Sb$_{10}$H$_{10}$Br$_{2}$Cl$_{4}$CoN$_{2}$ (P$\bar{1}$, No. 2)
functional: ML-r2SCAN+rVV10
ΔE$_{f}$: -0.37 eV per atom

Sc5Si3 on Si(111), with segregated H
functional: ML-r2SCAN
areal energy density of the interface: 0.53 J m-2

Co3Ga on amorphous ZrO2
functional: ML-r2SCAN
remark: a learned potential made the glass; this method failed a lab check
metal gate effective work function: 4.23 eV

amorphous Si$_{0.73}$Mg$_{0.19}$Ti$_{0.08}$O$_{1.041}$N$_{0.513}$
functional: ML-r2SCAN
remark: a learned potential made the glass
ΔE$_{form}$: -2.25 eV per atom